According to ML-r2SCAN, CsNaHgO2 (I4mm) has a shear modulus μ of 12.0 GPa.
According to ML-HSE06, the (100) face of zinc hafnium oxide Zn2HfO4 (P4_122, no. 91) (from the bulk band edges) has an E_vac − E_VBM of 7.01 eV.